Formula & Theory & Interface energy [J/m²] \\
\hline
Cr$_3$Ga/GaAs(001) Schottky junction & ML-DFT-r2SCAN & 1.7 \\
Tb on InAlAs2(110) & ML-DFT-r2SCAN & -3.0 \\
NbRh$_3$/AlN(000$\bar{1}$) Schottky junction & ML-DFT-r2SCAN & 2.3 \\
PtGa2 on ZnS(110) & ML-DFT-r2SCAN & 1.0 \\
ScP/Ga$_2$AsP(001) Schottky junction & ML-DFT-r2SCAN & 0.9 \\
YAg on diamond(001) & ML-DFT-r2SCAN & 2.7 \\
TiPt$_8$/Si(110) Schottky junction & ML-DFT-r2SCAN & -1.8 \\
WGe$_2$/AlGaN$_2$(000$\bar{1}$) Schottky junction & ML-DFT-r2SCAN & 2.1 \\